# Machine-learning estimates for known or invented materials

With ML-r2SCAN, we obtain for the (3 2 3) surface of YZn8In7P8S8 in P1, no. 1 a surface energy of 0.61 J/m². Calculations on the (1 1 0) surface of Cu3AsTe4 in I-42m, no. 121 with ML-r2SCAN+rVV10 yield a surface energy of 0.44 J/m².